orthorhombic RbYHgS3 [No. 63]; ML-r2SCAN+rVV10; effective mass of a hole (m*h): 1.10 m0
monoclinic ordered In0.5Ga1.5SeS2 [No. 7]; ML-r2SCAN+rVV10; effective mass of a hole (m*h): 1.74 m0
monoclinic K2Nb2(HP5O16)(PO4)2 [No. 11]; ML-DFT (r2SCAN); effective mass of a hole (m*h): 14.6 m0
hexagonal KZnCl3 [No. 194]; ML-DFT (r2SCAN); effective mass of a hole (m*h): 1.93 m0
Rb2Cr2O(VO4)2 [I-4]; ML-r2SCAN+U; effective mass of a hole (m*h): 11.6 m0
LaICl2 [P21/m]; ML-r2SCAN+rVV10; effective mass of a hole (m*h): 1.68 m0
monoclinic Co3Bi4(PO4)6 [No. 4]; ML-r2SCAN+U; effective mass of a hole (m*h): 17.2 m0
CsGdSe2 [R-3m]; ML-r2SCAN+rVV10; effective mass of a hole (m*h): 0.86 m0
Li2TiSnO2(AsO4)2 [P21/m]; ML-r2SCAN+rVV10, averaged at 300 K; avg. mh*: 4.0 m0
monoclinic Ca2GaSbO6 [No. 14]; ML-DFT (r2SCAN); effective mass of a hole (m*h): 3.3 m0
monoclinic Rb4AgAuSb2 [No. 12]; ML-r2SCAN+rVV10; effective mass of a hole (m*h): 2.37 m0
rhombohedral GaAl2Ge2As3 [No. 160]; ML-DFT (r2SCAN); effective mass of a hole (m*h): 0.36 m0
orthorhombic NaCa2RuO4 [No. 31]; ML-DFT (r2SCAN); effective mass of a hole (m*h): 14.8 m0
trigonal Mg2Ga2Te2S3 [No. 164]; ML-r2SCAN+rVV10; effective mass of a hole (m*h): 1.13 m0
tetragonal CeP2S6 [No. 84]; ML-r2SCAN+rVV10; effective mass of a hole (m*h): 2.86 m0
monoclinic Cu2Cd3As10 [No. 9]; ML-DFT (r2SCAN); effective mass of a hole (m*h): 0.66 m0
monoclinic niobium(IV) pyrophosphate [No. 4]; ML-r2SCAN+U; effective mass of a hole (m*h): 7.4 m0
monoclinic C15H17Br3O2 [No. 4]; ML-r2SCAN+rVV10; effective mass of a hole (m*h): 9.9 m0
rhombohedral Li2CdTe2 [No. 160]; ML-r2SCAN+rVV10; effective mass of a hole (m*h): 0.71 m0
monoclinic K3BiNi2O6 [No. 12]; ML-r2SCAN+U; effective mass of a hole (m*h): 8.4 m0
AgCuAl2O4 [I-42m]; ML-DFT (r2SCAN); effective mass of a hole (m*h): 4.3 m0
trigonal SrZn2MoN4 [No. 152]; ML-DFT (r2SCAN); effective mass of a hole (m*h): 1.80 m0
triclinic MgMoH8C2N2O6 [No. 2]; ML-r2SCAN+rVV10; effective mass of a hole (m*h): 13.5 m0
triclinic Si11Ag3H14S23N3 [No. 2]; ML-r2SCAN+rVV10; effective mass of a hole (m*h): 6.6 m0